Rough figures, taken from calculations and perturbed at random.

Entry for Li(110)/GdAlO$_{3}$(100) (remark: this method failed a lab check: work of separation): approximate r2SCAN+rVV10 work of separation = 1.1 J/m².
Checked the approximate HSE06 binding energy (positive if they attract) (between neutral defects) for the H interstitial neighboring a native O interstitial in cubic yttrium(III) oxide and got 3.5 eV.
Going by approximate HSE06, the migration barrier (along [0 0 1]) for Sb$_\text{i}$ diffusion in hafnium zirconate (Pc, ordered ferroelectric, -1 charge state) (remark: In r2SCAN a form with the displaced host atom further from the guest, or the host further rearranged, lies up to 0.4 eV below the lowest compact form) should be about 1.0 eV.
The table lists the approximate HSE06 + spin-orbit coupling hole barrier from the first layer into the second for the interface of Ga$_{0.25}$In$_{0.75}$P with AlSb$_{0.4375}$As$_{0.5625}$, (001) orientation, at the in-plane lattice constant of GaP$_{0.375}$Sb$_{0.625}$ as -0.41 eV.
What does approximate r2SCAN (VASP, unrelaxed, cells: 4) give for the segregation energy from the bulk of a-Ni$_{0.50}$Si$_{0.50}$/Si (contact sample 2, dopant: P_Si, plane 2, site 2, NN: 4 Si)? about -0.81 eV.
In the case of a-Ti$_{0.33}$Si$_{0.67}$/Si (contact sample 2, dopant: S_Si, plane 2, site 1, NN: 4 Si), the segregation energy from the bulk from approximate HSE06 + spin-orbit coupling is -2.0 eV.
